Within ML-r²SCAN, LaRuPd₂In₄ in R-3m, #166 is found to have a real part of the dielectric constant at a wavelength of 633 nm of -1.
Within ML-r²SCAN, NbRuPdIr in Pmmm, #47 is found to have a real part of the dielectric constant at a wavelength of 633 nm of 6.
La₅SnS₅ in C2/m, #12 was studied in ML-r²SCAN+rVV10, where its real part of the dielectric constant at a wavelength of 633 nm equals 4.
Within ML-r²SCAN+rVV10, Ba₂La₂Y₆Ge₄Bi₅ in Amm2, #38 is found to have a real part of the dielectric constant at a wavelength of 633 nm of 9.
Within ML-r²SCAN, Ca₄Al₃Sn in Pmm2, #25 is found to have a real part of the dielectric constant at a wavelength of 633 nm of -2.
Within ML-r²SCAN, Mg₂AgGa₃ in Cmcm, #63 is found to have a real part of the dielectric constant at a wavelength of 633 nm of -17.
LaNb3B4 in Pmm2 was studied in ML-r²SCAN, where its real part of the dielectric constant at a wavelength of 633 nm equals 4.
Within ML-r²SCAN, TlNi₂O₂ in I4/mmm, #139 is found to have a real part of the dielectric constant at a wavelength of 633 nm of 5.
Within ML-r²SCAN, Y₂Mg₄AuAs₃ in P-4m2, #115 is found to have a real part of the dielectric constant at a wavelength of 633 nm of 6.
ZrScNbFe₄Au in F-43m, #216 was studied in ML-r²SCAN, where its real part of the dielectric constant at a wavelength of 633 nm equals -2.
Within ML-r²SCAN, Ni2C3 in P63/mmc is found to have a real part of the dielectric constant at a wavelength of 633 nm of 1.
Nb4C3 in R3m was studied in ML-r²SCAN, where its real part of the dielectric constant at a wavelength of 633 nm equals 1.
Within ML-r²SCAN, La₂Ir₃AlSi₄ in P-4m2, #115 is found to have a real part of the dielectric constant at a wavelength of 633 nm of -2.
Within ML-r²SCAN, HfNiRuRh₄Au in P6₃mc, #186 is found to have a real part of the dielectric constant at a wavelength of 633 nm of -11.
Au₇In₃ in P-1, #2 was studied in ML-r²SCAN, where its real part of the dielectric constant at a wavelength of 633 nm equals -21.
Within ML-r²SCAN, Mn3Fe9Co9Ir in R3m is found to have a real part of the dielectric constant at a wavelength of 633 nm of -1.